# Output of a DFT surrogate for materials that may not exist

According to ML-HSE06 with spin–orbit coupling, GaAsP (P content 87.5%)/AlAs grown on InP(001) (remark: this method failed a lab check) has a conduction band offset (AlAs relative to GaAs0.125P0.875) of 0.22 eV.

At the ML-HSE06 with spin–orbit coupling level, GaSb/In0.3125Al0.5625Ga0.125Sb grown on GaSb(001) (remark: this method failed a lab check) shows a conduction band offset (In0.3125Al0.5625Ga0.125Sb relative to GaSb) of 0.42 eV.

At the ML-HSE06 with spin–orbit coupling level, CdS0.6875Se0.0625Te0.25/ZnTe on In0.9375Al0.0625As(001) (remark: this method failed a lab check) shows a conduction band offset (ZnTe relative to CdS0.6875Se0.0625Te0.25) of 1.27 eV.

At the ML-HSE06 with spin–orbit coupling level, Al0.6875Ga0.3125N/In0.25Al0.75N on In0.25Al0.75N(10−10) (remark: this method failed a lab check) shows a conduction band offset (In0.25Al0.75N relative to Al0.6875Ga0.3125N) of -0.65 eV.

At the ML-HSE06 with spin–orbit coupling level, AlSb/AlAsP (P content 37.5%) grown on InP(001) (remark: this method failed a lab check) shows a conduction band offset (AlAs0.625P0.375 relative to AlSb) of -0.42 eV.

At the ML-HSE06 with spin–orbit coupling level, In0.5625Al0.4375As/In0.125Al0.6875Ga0.1875As0.6875Sb0.3125 on InP(001) (remark: this method failed a lab check) shows a conduction band offset (In0.125Al0.6875Ga0.1875As0.6875Sb0.3125 relative to In0.5625Al0.4375As) of 0.51 eV.

According to ML-HSE06 with spin–orbit coupling, In0.4375Al0.5625As0.5P0.5/InAlAs (In content 75%) grown on AlAs0.875Sb0.125(001) (remark: this method failed a lab check) has a conduction band offset (In0.75Al0.25As relative to In0.4375Al0.5625As0.5P0.5) of -0.53 eV.

According to ML-HSE06 with spin–orbit coupling, InAlAs (In content 68.75%)/AlPSb (Sb content 62.5%) grown on InSb(110) (remark: this method failed a lab check) has a conduction band offset (AlP0.375Sb0.625 relative to In0.6875Al0.3125As) of 0.69 eV.

According to ML-HSE06 with spin–orbit coupling, InAlAs (In content 50%)/In0.0625Ga0.9375As0.0625P0.9375 grown on InP(001) (remark: this method failed a lab check) has a conduction band offset (In0.0625Ga0.9375As0.0625P0.9375 relative to In0.5Al0.5As) of -0.13 eV.

At the ML-HSE06 with spin–orbit coupling level, GaAsP (P content 75%)/InAlP (In content 6.25%) grown on GaAs(001) (remark: this method failed a lab check) shows a conduction band offset (In0.0625Al0.9375P relative to GaAs0.25P0.75) of -0.40 eV.

At the ML-HSE06 with spin–orbit coupling level, InP/InGaP (In content 81.25%) grown on InAs0.6875P0.3125(110) (remark: this method failed a lab check) shows a conduction band offset (In0.8125Ga0.1875P relative to InP) of -0.05 eV.

According to ML-HSE06 with spin–orbit coupling, Al0.3125Ga0.6875P0.8125Sb0.1875/GaAsSb (Sb content 25%) grown on GaAs(001) (remark: this method failed a lab check) has a conduction band offset (GaAs0.75Sb0.25 relative to Al0.3125Ga0.6875P0.8125Sb0.1875) of -0.07 eV.

At the ML-HSE06 with spin–orbit coupling level, InGaAs (In content 25%)/In0.25Al0.4375Ga0.3125As grown on InP(110) (remark: this method failed a lab check) shows a conduction band offset (In0.25Al0.4375Ga0.3125As relative to In0.25Ga0.75As) of 0.44 eV.

According to ML-HSE06 with spin–orbit coupling, Hg0.25Cd0.6875Mg0.0625Se0.4375Te0.5625/GaAsSb (Sb content 37.5%) grown on GaSb(001) (remark: this method failed a lab check) has a conduction band offset (GaAs0.625Sb0.375 relative to Hg0.25Cd0.6875Mg0.0625Se0.4375Te0.5625) of 0.00 eV.

According to ML-HSE06 with spin–orbit coupling, InGaP (In content 6.25%)/In0.25Al0.375Ga0.375P grown on GaAs(110) (remark: this method failed a lab check) has a conduction band offset (In0.25Al0.375Ga0.375P relative to In0.0625Ga0.9375P) of 0.04 eV.

At the ML-HSE06 with spin–orbit coupling level, AlGaAs (Al content 18.75%)/In0.5Al0.25Ga0.25P grown on GaAs(001) (remark: this method failed a lab check) shows a conduction band offset (In0.5Al0.25Ga0.25P relative to Al0.1875Ga0.8125As) of 0.15 eV.

According to ML-HSE06 with spin–orbit coupling, AlAsSb (Sb content 50%)/Al0.25Ga0.75As0.5Sb0.5 grown on InP(001) (remark: this method failed a lab check) has a conduction band offset (Al0.25Ga0.75As0.5Sb0.5 relative to AlAs0.5Sb0.5) of -0.15 eV.

According to ML-HSE06 with spin–orbit coupling, InAs/Al0.875Ga0.125Sb on InP(001) (remark: this method failed a lab check) has a conduction band offset (Al0.875Ga0.125Sb relative to InAs) of 1.05 eV.

At the ML-HSE06 with spin–orbit coupling level, Hg0.5625Zn0.4375S/In0.5Al0.5P on ZnSe(001) (remark: this method failed a lab check) shows a conduction band offset (In0.5Al0.5P relative to Hg0.5625Zn0.4375S) of 1.06 eV.

At the ML-HSE06 with spin–orbit coupling level, In0.5625Ga0.4375As0.75Sb0.25/AlAsSb (Sb content 93.75%) grown on GaSb(001) (remark: this method failed a lab check) shows a conduction band offset (AlAs0.0625Sb0.9375 relative to In0.5625Ga0.4375As0.75Sb0.25) of 1.22 eV.

At the ML-HSE06 with spin–orbit coupling level, GaAs0.125Sb0.875/InAs0.875Sb0.125 on AlAs0.4375Sb0.5625(001) (remark: this method failed a lab check) shows a conduction band offset (InAs0.875Sb0.125 relative to GaAs0.125Sb0.875) of -0.86 eV.

According to ML-HSE06 with spin–orbit coupling, GeSn (Sn content 12.5%)/SiGe (Ge content 93.75%) grown on Si0.75Ge0.25(110) (remark: this method failed a lab check) has a conduction band offset (Si0.0625Ge0.9375 relative to Ge0.875Sn0.125) of 0.26 eV.

According to ML-HSE06 with spin–orbit coupling, Si0.8125Ge0.1875/Si0.6875Ge0.3125 on Zn0.5Mg0.5S(110) (remark: this method failed a lab check) has a conduction band offset (Si0.6875Ge0.3125 relative to Si0.8125Ge0.1875) of 0.05 eV.

According to ML-HSE06 with spin–orbit coupling, Hg0.5625Cd0.4375S0.375Te0.625/Hg0.5Mg0.5Se0.625Te0.375 on CdS0.4375Te0.5625(001) (remark: this method failed a lab check) has a conduction band offset (Hg0.5Mg0.5Se0.625Te0.375 relative to Hg0.5625Cd0.4375S0.375Te0.625) of 0.39 eV.

According to ML-HSE06 with spin–orbit coupling, Si/In0.625Ga0.375As0.0625P0.9375 on GaAs(001) (remark: this method failed a lab check) has a conduction band offset (In0.625Ga0.375As0.0625P0.9375 relative to Si) of 0.58 eV.

At the ML-HSE06 with spin–orbit coupling level, In0.1875Al0.125Ga0.6875As0.5P0.5/Al0.0625Ga0.9375As0.75Sb0.25 grown on GaAs(001) (remark: this method failed a lab check) shows a conduction band offset (Al0.0625Ga0.9375As0.75Sb0.25 relative to In0.1875Al0.125Ga0.6875As0.5P0.5) of -0.13 eV.

At the ML-HSE06 with spin–orbit coupling level, MgSSe (Se content 68.75%)/Al0.5Ga0.5As0.0625Sb0.9375 grown on GaAs(001) (remark: this method failed a lab check) shows a conduction band offset (Al0.5Ga0.5As0.0625Sb0.9375 relative to MgS0.3125Se0.6875) of -0.13 eV.

At the ML-HSE06 with spin–orbit coupling level, In0.1875Ga0.8125As0.4375Sb0.5625/InAsP (P content 37.5%) grown on GaAs(110) (remark: this method failed a lab check) shows a conduction band offset (InAs0.625P0.375 relative to In0.1875Ga0.8125As0.4375Sb0.5625) of -0.29 eV.

According to ML-HSE06 with spin–orbit coupling, InGaAs (In content 43.75%)/Zn0.1875Cd0.3125Mg0.5Se grown on InP(001) (remark: this method failed a lab check) has a conduction band offset (Zn0.1875Cd0.3125Mg0.5Se relative to In0.4375Ga0.5625As) of 0.57 eV.

According to ML-HSE06 with spin–orbit coupling, In0.4375Al0.375Ga0.1875As/ZnSe grown on Ge(001) (remark: this method failed a lab check) has a conduction band offset (ZnSe relative to In0.4375Al0.375Ga0.1875As) of 0.08 eV.

At the ML-HSE06 with spin–orbit coupling level, InAs0.1875P0.8125/AlAs0.3125P0.0625Sb0.625 on InP(001) (remark: this method failed a lab check) shows a conduction band offset (AlAs0.3125P0.0625Sb0.625 relative to InAs0.1875P0.8125) of 0.69 eV.

At the ML-HSE06 with spin–orbit coupling level, CdSe/CdMgSe (Cd content 56.25%) grown on Al0.875Ga0.125Sb(110) (remark: this method failed a lab check) shows a conduction band offset (Cd0.5625Mg0.4375Se relative to CdSe) of 0.43 eV.